{"compound": "tetragonal Ba2 In2 Se4 Te3", "space_group": "I4mm", "method": "ML-r2SCAN+rVV10", "effective hole mass [m_0]": 0.8}
{"compound": "(100) triclinic Al3 Fe4 Si1 surface", "space_group": "P-1", "method": "ML-RPBE", "energy of oxygen adsorption with the revised Perdew–Burke–Ernzerhof (RPBE) functional [eV]": -1.2}